Compound; Space group; Method; Result
Mg3ZnIr2Sn3; P-4m2; ML-r2SCAN; volume-specific absorption cross-section σ_abs/V of a small sphere in H₂O (400–700 nm) 21 μm²/μm³
YInRh2O6; Pmc21, orthorhombic; ML-r2SCAN; Debye temperature from the mean lattice vibrational frequency 686 K
ZrRh2Ga; P-3m1, trigonal; ML-r2SCAN; universal elastic anisotropy index 1.7
Cd5OSe4; I-4m2; ML-r2SCAN+rVV10; net magnetization 0.00 μ_B/atom
Eu2LaZn2; P21/m; ML-r2SCAN; C66 18 GPa
LaPtRuSn; F-43m, cubic; ML-r2SCAN; volume-specific absorption cross-section σ_abs/V of a small sphere in H₂O (400–700 nm) 16 μm²/μm³
AgTi2(PO4)(P2O7); Pmmm, orthorhombic; ML-r2SCAN+U; hole DOS mass mdh 12 m₀
Ni4ZnGa3Pb; P4/nmm; ML-r2SCAN; imaginary part of the dielectric constant due to interband transitions at 2 eV 14